Surrogate-model predictions

Compound  Functional  Remark  Work of separation [J/m²]
Pm-3m NbO(100) deposited on I4/mcm Hf2Si(001)  ML-predicted r2SCAN+rVV10  -  4.1
R-3c AlF3(10-14) deposited on R-3m KYS2(10-14)  ML-predicted r2SCAN+rVV10  -  0.6
Ba(110) on WO2(100)  ML-predicted r2SCAN+rVV10  this method has passed no lab check, and failed one on pairs that react  1.6
Sc(0001) on Ni2Si(100)  ML-predicted r2SCAN+rVV10  this method has passed no lab check, and failed one on pairs that react  4
R3m NiS(02-21) deposited on F-43m InSb(110)  ML-predicted r2SCAN+rVV10  this method failed a lab check: work of separation  0.8
I-42d CuGaSe2(103) deposited on I-42m Cu2CdGeSe4(103)  ML-predicted r2SCAN+rVV10  -  0.9
CuPd(110) on La2SiO5(100)  ML-predicted r2SCAN+rVV10  this method failed a lab check: a work of adhesion's change between two substrates  1.1
P3121 IrGe4(0001) deposited on R-3m Bi2Te2S(0001)  ML-predicted r2SCAN+rVV10  this method failed a lab check: work of separation  0.5
P63/mcm Hf5Si3(10-10) deposited on Fm-3m Pd(100)  ML-predicted r2SCAN+rVV10  -  5.2
Fm-3m TaC(100) deposited on Ccce AuSn4(010)  ML-predicted r2SCAN+rVV10  -  1.2
F-43m AlAs(110) deposited on Pnma GdScO3(001)  ML-predicted r2SCAN+rVV10  -  2
P42/mnm SnO2(100) on Fddd Ag2SO4(011)  ML-predicted r2SCAN+rVV10  -  0.8
Pm-3m TiRu(100) on P6/mmm BaAg5(10-10)  ML-predicted r2SCAN+rVV10  -  2.6
P63/mmc Pm(0001) deposited on Pm-3m TbZn(110)  ML-predicted r2SCAN+rVV10  -  2.4
P63/mmc Pt2B(0001) deposited on Pm-3m BaNbO3(100)  ML-predicted r2SCAN+rVV10  -  2.1
Pd(001) on LaPO4(001)  ML-predicted r2SCAN+rVV10  this method failed a lab check: a work of adhesion's change between two substrates  0.9